Approximate values: calculated results with some random noise added.

Using approximate r2SCAN+rVV10 with HSE06 band edges, we find that the conduction band offset of Ge with respect to ScAl3N4 for a film of Ge(110) [Fd-3m] on ScAl3N4(010) [Cm] [wurtzite (11-20)] is about -1.5 eV.
The conduction band offset of HfO2 with respect to Sc2O3 that approximate r2SCAN+rVV10 with HSE06 band edges assigns to P42/nmc HfO2(100) on Ia-3 Sc2O3(110) is about 0.84 eV.
Note on a film of InGaO3(11-20) [P63/mmc] on BaTiO3(11-20) [R3m]: conduction band offset of InGaO3 with respect to BaTiO3 with approximate r2SCAN+rVV10 with HSE06 band edges is -0.32 eV.
Approximate r2SCAN+rVV10 with HSE06 band edges predicts the conduction band offset of TbAsO4 with respect to CdSe for a film of TbAsO4(100) [I41/amd] on CdSe(10-10) [P63mc] (remark: 4f levels left out) to be about 1.46 eV.
The predicted conduction band offset of B with respect to GeAsSe for a film of B(01-12) [R-3m] on GeAsSe(001) [Pnna], using approximate r2SCAN+rVV10 with HSE06 band edges, is -0.30 eV.
For R3m MoS2(0001) on Fd-3m C(111), the conduction band offset of MoS2 with respect to C at the approximate r2SCAN+rVV10 with HSE06 band edges level of theory is about -2.5 eV.
The conduction band offset of CaSe with respect to CuInSe2 for a film of CaSe(100) [Fm-3m] on CuInSe2(110) [I-42d], according to approximate r2SCAN+rVV10 with HSE06 band edges, is about 1.76 eV.
When a film of Cs2PtC2(11-20) [P-3m1] on RbAlF4(001) [P4/mbm] is treated with approximate r2SCAN+rVV10 with HSE06 band edges, the conduction band offset of Cs2PtC2 with respect to RbAlF4 is -0.32 eV.
We consider I4/mmm Ba3In2O6(001) on Fd-3m Ge(100), for which the approximate r2SCAN+rVV10 with HSE06 band edges conduction band offset of Ba3In2O6 with respect to Ge is about -1.4 eV.
Estimated conduction band offset of GaSb with respect to RbYS2 for F-43m GaSb(110) on R-3m RbYS2(10-14) (approximate r2SCAN+rVV10 with HSE06 band edges): -0.91 eV.
With exchange and correlation described by approximate r2SCAN+rVV10 with HSE06 band edges, the conduction band offset of MnF2 with respect to InGaO3 for a film of MnF2(110) [P42/mnm] on InGaO3(10-12) [P63/mmc] is about 2.2 eV.
